Surrogate-model predictions

[ML-DFT (r2SCAN)] cubic ZnTe (zinc telluride) (space group F-43m, #216), migration of the Nb_Zn–V_Zn pair, zinc-blende, q=-2: migration barrier = 1.55 eV